formula, symmetry, theory, remark, estimated bandgap energy [eV]
C₄H₅N₃AtCl, P-1, ML-r2SCAN+rVV10, -, 2.78
Ba₃GeSe₅, Pnma, ML-r2SCAN+rVV10, -, 1.89
InZr2SiN5, P4/ncc, ML-r²SCAN, -, 1.35
Sr5LaLu3Pt4O24, P312, ML-r²SCAN, -, 0.00
La2Pd2In, Cmmm, ML-r²SCAN, -, 0.00
Ti₂SiF₂, P-3m1, ML-r2SCAN+rVV10, -, 0.00
Sr₄Au₉Ga₁₃, P-6m2, ML-r²SCAN, -, 0.00
Ti2TeSe2S, R-3m, ML-r2SCAN+rVV10, -, 0.00
ThPt₂Zn₄, P4₂/mnm, ML-r²SCAN, -, 0.00
YMg₁₀Zn₂, Fmmm, ML-r²SCAN, -, 0.00
Ba3Tb2Y10Mg10, R-3, ML-r²SCAN, 4f levels left out, 0.00
Mg₅Be₇As₈, P-1, ML-r2SCAN+rVV10, -, 1.05